# Learned estimates of DFT results

[ML-r2SCAN+rVV10] RbK2BAs2 (P-1): magnetization M = 0.000 μB/atom